AlSn3 [Pmmn]
functional: ML-r²SCAN
root mean square (RMS) electron velocity on the Fermi surface: 11 ×10⁵ m/s

Y₂Ir₃RhSc₄ [P-4m2]
functional: ML-r²SCAN
root mean square (RMS) electron velocity on the Fermi surface: 4.1 ×10⁵ m/s

SbNiRuPt [Pmmm]
functional: ML-r²SCAN
root mean square (RMS) electron velocity on the Fermi surface: 3.7 ×10⁵ m/s

Lu₃Rh₄Au₂ [C2/m]
functional: ML-r²SCAN
root mean square (RMS) electron velocity on the Fermi surface: 3.9 ×10⁵ m/s